Output of a DFT surrogate for materials that may not exist (not calculations).

According to ML-r2SCAN+rVV10 shifted to the HSE06 gap, LiBaTbBr6 (lithium barium terbium bromide) (P-31c) has a Δn at 589 nm of 0.0084.
At the ML-r²SCAN level, Ba3CuSb2O9 (Cmc21) shows a CB1–CB2 separation within the CBM spin channel of 0.44 eV.
According to ML-r²SCAN, Y2CrN (yttrium chromium nitride) (R-3m) has a R(450 nm) of 38.9 %.
At the ML-r2SCAN+rVV10 level, HfZr3N2 (hafnium zirconium nitride) (R-3m) shows a cohesive energy of 7.12 eV/atom.
At the ML-r2SCAN+rVV10 level, FrRb2Os3Br4O9 (Pm) shows an energy separation to the next valence band of the same spin of 0.046 eV.
According to ML-r²SCAN, Sr3PtBi3 intermetallic (C2/m) has a L* value of 70.6.
At the ML-r2SCAN+rVV10 with HSE06 band edges level, the rhombohedral RbNdSe2(10-14)/rhombohedral Ba3W2O9(11-23) interface (remark: 4f levels left out) shows a conduction-band offset (RbNdSe2 minus Ba3W2O9) of 0.24 eV.
According to ML-r²SCAN, Sr2Au4GaSi3 (strontium gold gallium silicide) (P-4m2) has a mean ε2 over 800–2500 nm (interband only, no Drude term) of 24.5.